Calculated results with some random noise added

Calculations on P(i) with charge +5 in rhombohedral YOF with approximate r2SCAN (remark: r2SCAN's barrier changed by -0.77 eV from the smaller supercell to the larger, so it may not be converged in the cell's size; In r2SCAN another form that isn't compact lies up to 0.1 eV below the one that the barrier counts from; In r2SCAN the search met a form with two or more host atoms on other elements' sites, 4.0 eV under the path's top; The r2SCAN search in 96 sites also met a path whose top is at only about 1.8 eV; The lowest form's or the saddle's largest moves, in the smaller cell and then in HSE06, add up to over 0.8 Å, so HSE06's value is less sure) yield a migration barrier (within the (0 0 1) plane) of 2.71 eV. With approximate HSE06, we obtain for S hopping via vacancies in LaAlO3 in R-3c (rhombohedral, on O's site, paired with a vacancy of O, charge +2) a diffusion barrier (in all three dimensions) of 1.13 eV. With approximate r2SCAN, we obtain for the P interstitial carrying total charge -1 in ZrSiO4 in I41/amd (zircon-type) an activation energy for migration (along [0 0 1]) of 0.54 eV. With approximate r2SCAN, we obtain for Sb_i with charge -1 in α-quartz SiO2 (remark: r2SCAN's barrier changed by +0.34 eV from the smaller supercell to the larger, so it may not be converged in the cell's size; The lowest form's or the saddle's largest moves, in the smaller cell and then in HSE06, add up to over 0.8 Å, so HSE06's value is less sure) a migration barrier (along [0 0 1]) of 0.77 eV. With approximate r2SCAN, we obtain for Ti_int in charge state +4 in GeO2 in P42/mnm (rutile) (remark: In r2SCAN a form with the displaced host atom further from the guest, or the host further rearranged, lies up to 0.3 eV below the lowest compact form) a migration barrier (along [0 0 1]) of 1.14 eV. With approximate HSE06, we obtain for the interstitial Ti atom in charge state +1 in silicon (unpaired electrons: 3) a migration barrier (in all three dimensions) of 1.46 eV. Calculations on Cu_int carrying total charge +1 in SiC (4H) with approximate r2SCAN yield a migration barrier (in all three dimensions) of 0.94 eV.